Machine-learning estimates for possibly hypothetical materials (not calculations):

Sr2Ir2Pd6Pt9Rh3 in #10 was studied in ML-r²SCAN, where its reflectance (650 nm) equals 70.9 %.